Estimated by a model fitted to DFT

Formula; Symmetry; Case; Functional; Remark; Result
bulk hexagonal BN; -; Pd(i) with charge +2; surrogate r2SCAN; -; migration enthalpy 0.4 eV
α-Al2O3; R-3c; O interstitial with a single Sr atom replacing Al as its nearest neighbour; ML-HSE06; -; binding energy, neutral complex from neutral partners 1.55 eV
In2O3; Ia-3; vacancy-mediated sodium diffusion, bixbyite, on In's site, paired with a vacancy of In, charge -5; surrogate r2SCAN; -; migration barrier 1.94 eV
wurtzite GaN; -; Hf-on-Ga substitution paired with a vacant Ga site at nearest-neighbour distance; ML-estimated HSE06; -; stabilization energy of the pair in Hf_Ga(+1) + v_Ga(-3) → Hf_Ga–v_Ga(-2) 1.88 eV
HfO2; Pca21; Br(i)(+3), polar orthorhombic; ML-estimated HSE06; -; migration barrier 1.73 eV
rock-salt MgO; -; extra, interstitial C atom next to a Li interstitial; estimated HSE06; -; binding energy for E_F pinned at mid-gap 0.19 eV
Y2O3; Ia-3; 0 state of mobile interstitial W, bixbyite; surrogate r2SCAN; -; migration barrier 2.07 eV
Hf0.5Zr0.5O2 in hafnia's polar orthorhombic form, with Hf and Zr in alternate (001) planes; -; 1NN complex of the As-on-Hf substitution with Ti at a site normally held by Hf; ML-estimated HSE06; shallow levels aren't counted; E(+2/+1) − E_VBM 0.51 eV
LaAlO3; -; mobile interstitial Pt, q = +2, rhombohedral; ML-estimated r2SCAN; -; long-range migration barrier 2.38 eV
wurtzite ZnO; P63mc; Hf_Zn-K_i complex; surrogate HSE06; -; binding energy (positive if they attract) (Hf_Zn(+2) + K_i(+1) + e⁻ → Hf_Zn–K_i(+2)) -0.91 eV
4H-SiC; P63mc; one Ti atom in place of a host Si atom as a nearest neighbour of the Sc_C substitutional defect; ML-estimated HSE06; -; association energy for Sc_C(-1) + Ti_Si(0) → Sc_C–Ti_Si(-1) 0.67 eV
YOF; R-3m; Si atom at an interstitial site in charge state +4, rhombohedral; estimated r2SCAN; -; hopping barrier for long-range diffusion 2.23 eV
hafnon (HfSiO4); -; O atom at an interstitial site beside Zr substituting for Hf; ML-HSE06; shallow levels aren't counted; distance of the +1/0 level below the conduction band 6.32 eV
ZrSiO4; I41/amd; As on the O site paired with a O vacancy carrying total charge -1, zircon-type; ML-estimated r2SCAN; -; migration barrier 3.94 eV
cubic CaF2; -; one Cl atom in an interstitial position and substitutional Al on the Ca site side by side; surrogate HSE06; -; binding energy of the pair in charge state +2 0.25 eV
In0.5Ga0.5As, with In and Ga in alternate (001) planes (the real alloy is mostly random); -; Be substituting for In directly beside Al at a site normally held by Ga; ML-estimated HSE06; -; energy lowering upon pairing, Al_Ga(0) + Be_In(-1) → Al_Ga–Be_In(-1) -0.01 eV
ZrO2; P21/c; +1 state of diffusing Na interstitials, monoclinic; ML-estimated HSE06; -; activation energy for migration 2.29 eV
β-Si3N4; -; complex of a Be_Si substitution and a Te_N substitution; estimated HSE06; shallow levels aren't counted; depth of the +2/+1 level below the CBM 5.06 eV
Ge; Fd-3m; Cd in interstitial configuration with charge 0, diamond-cubic; ML-estimated r2SCAN; -; rate-limiting migration barrier 0.9 eV
wurtzite AlN; -; As on N's site next to C on N's site; estimated HSE06; shallow levels aren't counted; transition level above valence band (0/-1) 2.32 eV
Si-I; -; Mn_i interstitial beside a carbon interstitial; ML-HSE06; shallow levels aren't counted; 0/-1 level relative to the VBM 1.04 eV
α-quartz SiO2; -; complex of As at an O site and Ga on the Si site; surrogate HSE06; -; binding energy (positive if they attract) (As_O(-1) + Ga_Si(-1) → As_O–Ga_Si(-2)) -0.81 eV
WSe2; P63/mmc; Ti interstitial in charge state +1, bulk 2H; estimated r2SCAN; -; long-range migration barrier 1.66 eV
rutile GeO2; P42/mnm, No. 136; interstitial vanadium diffusion, +1 charge state; ML-estimated r²SCAN; -; migration barrier 1.04 eV
Pt; Fm-3m; palladium hopping via vacancies, fcc, on Pt's site, paired with a vacancy of Pt; ML-estimated r2SCAN; -; kinetic barrier to long-range diffusion 1.43 eV
diamond; -; complex of a N atom occupying a C site and Si in place of one C atom; ML-estimated HSE06; shallow levels aren't counted; energy of the 0/-1 transition above the valence band top 4.3 eV
SiGe, ordered as zinc blende (the real alloy is random); -; Ni_i^+1; ML-HSE06; -; migration barrier 0.3 eV
tetragonal SrTiO3; I4/mcm; Y on Ti's site next to a vacancy of Ti; surrogate HSE06; -; neutral complex dissociation energy 0.13 eV
sinoite (Si2N2O); -; Sc at a Si site beside Mn substituting for Si; ML-HSE06; -; pair binding energy (Mn_Si(-2) + Sc_Si(-1) → Mn_Si–Sc_Si(-3)) -1.27 eV